Approximate values from a learned model for known or invented materials:

compound	space group	method	lightness (L*)
MgY2La5	Fmm2	ML-DFT-r2SCAN	86.4
Bi2CuIr7Sb2	I4/mmm	ML-DFT-r2SCAN	82.7